At the ML-r2SCAN meta-GGA level, V3RhGa2N2 (P3m1) shows a resistivity times mean free path along worst axis of 52 ×10⁻¹⁶ Ω m².
At the ML-r2SCAN meta-GGA level, FrCu3SbAuClF11 (I-42m, #121) shows a refractive index of 2.06.